- Ga2Fe4O9 (P-3c1, No. 165): ML-HSE06 hybrid DFT predicted Eg 3.39 eV
- monolayer SnS2 on Pb(100): ML-r2SCAN+rVV10 work per unit area to rigidly separate the interface 0.46 J m⁻²
- Ag2(AsO3)Cl (Pnma): ML-r2SCAN+rVV10 predicted Eg 1.15 eV
- GaCdAg2F7 (Imma, No. 74), Ga and Cd on each other's sites, charge: 0: ML-r2SCAN meta-GGA formation energy of a close antisite pair 0.60 eV